Zr2ScFeCu4AgBi2 [Cmmm] by ML-r²SCAN -> lowest bare plasma energy over all polarisations 1.92 eV
Ge5Ga [C2/m] by ML-r²SCAN -> lowest bare plasma energy over all polarisations 1.65 eV